Bi3Nd3O2Ti5Zr5 (Pm) / ML-r²SCAN / first (lowest) plasmon energy: 15 eV
AgIn3 (R-3m) / ML-r²SCAN / first (lowest) plasmon energy: 11 eV
Ge6La4Rh7 (Im-3m) / ML-r²SCAN / first (lowest) plasmon energy: 14 eV
BaFe11 (I41/amd) / ML-r²SCAN / first (lowest) plasmon energy: 9 eV
BaMg2SrZn (I4mm) / ML-r²SCAN / first (lowest) plasmon energy: 9 eV
La5S6 (C2/m) / ML-r2SCAN+rVV10 / first (lowest) plasmon energy: 2 eV
Ag11F72V12Zn (C2/m) / ML-r²SCAN / first (lowest) plasmon energy: 1 eV
Hf2ZrCu4Ge4 (Immm) / ML-r²SCAN / first (lowest) plasmon energy: 17 eV
Ba3BiNi (Pm-3m) / ML-r2SCAN+rVV10 / first (lowest) plasmon energy: 8 eV
CuN2Zr4 (Cmcm) / ML-r²SCAN / first (lowest) plasmon energy: 16 eV
GaPd2Sb2 (P4/nmm) / ML-r²SCAN / first (lowest) plasmon energy: 15 eV
Mo2Ru5ZnB2 (P4/mbm) / ML-r²SCAN / first (lowest) plasmon energy: 18 eV
Ce2CuIn3Tc (P4/mmm) / ML-r²SCAN / first (lowest) plasmon energy: 13 eV
Ir4Mg5Os4Si2Ti5 (P4/mmm) / ML-r²SCAN / first (lowest) plasmon energy: 18 eV
Ag2GeMg2 (P4/mbm) / ML-r²SCAN / first (lowest) plasmon energy: 11 eV
AuBaSnZn2 (I4mm) / ML-r²SCAN / first (lowest) plasmon energy: 11 eV
B2N25Si6Zr14 (P2/m) / ML-r²SCAN / first (lowest) plasmon energy: 9 eV
Nb2Rh2Sr (I4/mmm) / ML-r²SCAN / first (lowest) plasmon energy: 12 eV
GeMgTiZn (P4mm) / ML-r²SCAN / first (lowest) plasmon energy: 15 eV
Cu6LaSc (P-6m2) / ML-r²SCAN / first (lowest) plasmon energy: 12 eV
AgHf4Zn3 (Pmm2) / ML-r²SCAN / first (lowest) plasmon energy: 15 eV
Ga7Ho2LaSr (Pbcm) / ML-r²SCAN / first (lowest) plasmon energy: 13 eV
MoSnTe (I4mm) / ML-r²SCAN / first (lowest) plasmon energy: 18 eV
Al3In2Sn8 (P2/m) / ML-r²SCAN / first (lowest) plasmon energy: 13 eV